Estimated by a model fitted to DFT

Within estimated hybrid DFT (HSE06), the Si_O-Ba_La associate in A-type La2O3 is found to have a complex binding energy for Ba_La⁻¹ + Si_O⁺⁴ → (Ba_La-Si_O)⁺³ (energy released on pairing) of 1.08 eV.
Within ML-estimated hybrid DFT (HSE06), Be on Mo's site next to Cl on S's site in 2H-MoS2 (space group P63/mmc) is found to have a complex binding energy for Be_Mo⁻² + Cl_S⁰ → (Be_Mo-Cl_S)⁻² (energy released on pairing) of 1.69 eV.